ML-r2SCAN gives Mn<sub>2</sub>TeO<sub>6</sub> (space group No. 26) a bulk modulus of 118 GPa.
ML-r2SCAN gives BaMg<sub>2</sub>As<sub>2</sub> (space group No. 164) a bulk modulus of 50 GPa.
ML-r2SCAN predicts that Y<sub>5</sub>Sc<sub>4</sub>Rh<sub>4</sub> (space group No. 87) has a bulk modulus of 74 GPa.
ML-r²SCAN+rVV10 gives Pr4N2Te3 (space group Pnma) a bulk modulus of 54 GPa.
ML-r2SCAN predicts that La<sub>3</sub>Sc<sub>9</sub>P<sub>6</sub>Se<sub>4</sub> (space group No. 225) has a bulk modulus of 85 GPa.
ML-r2SCAN predicts that Sr<sub>3</sub>Mn<sub>4</sub>Al<sub>4</sub> (space group No. 71) has a bulk modulus of 47 GPa.
ML-r²SCAN+rVV10 predicts that La<sub>6</sub>Zr<sub>2</sub>Nb<sub>7</sub>In<sub>6</sub>Se<sub>16</sub>S<sub>12</sub> (space group No. 166) has a bulk modulus of 45 GPa.
ML-r2SCAN predicts that Sr<sub>2</sub>BiTaO<sub>6</sub> (space group No. 225) has a bulk modulus of 144 GPa.
ML-r²SCAN+rVV10 gives Rb3SbTe4 (space group Pnma) a bulk modulus of 14 GPa.
ML-r2SCAN predicts that Ti2SiGe3 (space group C2) has a bulk modulus of 129 GPa.
ML-r2SCAN gives SrCaSi<sub>4</sub>Pd<sub>8</sub> (space group No. 136) a bulk modulus of 130 GPa.
ML-r2SCAN gives Ag<sub>9</sub>Ga<sub>2</sub>Bi (space group No. 123) a bulk modulus of 91 GPa.
ML-r2SCAN predicts that Zr<sub>6</sub>BeZn<sub>2</sub>Tc (space group No. 166) has a bulk modulus of 111 GPa.
ML-r2SCAN predicts that CeIrZn<sub>2</sub> (space group No. 63) has a bulk modulus of 98 GPa.
ML-r²SCAN+rVV10 predicts that Ag<sub>14</sub>Te<sub>45</sub>Mo<sub>7</sub>Pd<sub>5</sub>Pt<sub>7</sub> (space group No. 14) has a bulk modulus of 42 GPa.
ML-r²SCAN+rVV10 predicts that ZnZrSb (space group I4/mmm) has a bulk modulus of 96 GPa.